Surrogate-model predictions

| formula | theory | remark | result |
|---|---|---|---|
| Zr3AlN(010) grown on WTe2(001) | surrogate r²SCAN+rVV10 | - | work of interfacial separation 2 J m-2 |
| Ti(0001) on a WSi-terminated W5Si3(110) substrate | surrogate r²SCAN+rVV10 | this method has passed no lab check, and failed one on pairs that react | work of separation (WoS) 5.01 J m-2 |
| TiTe2(0001) grown on Nb4O5(201) | surrogate r²SCAN+rVV10 | - | work of interfacial separation 0.96 J m-2 |
| α-W(110) grown on CoAl(110) | surrogate r²SCAN+rVV10 | - | work of interfacial separation 5.17 J m-2 |
| cubic TaN(100) grown on Sr2Ge(100) | surrogate r²SCAN+rVV10 | this method failed a lab check: work of separation | work of interfacial separation 0.76 J m-2 |
| P63/mcm Sc5Si3(10-10) on P-3m1 La2O2S(01-11) | surrogate r²SCAN+rVV10 | this method failed a lab check: work of separation | work of interfacial separation 1.54 J m-2 |
| R-3m Bi4Se3(0001) on I4/mcm Mo2B(101) | surrogate r²SCAN+rVV10 | - | work of interfacial separation 2.23 J m-2 |
| HoTl(110) grown on MoC(10-10) | surrogate r²SCAN+rVV10 | - | work of interfacial separation 3.23 J m-2 |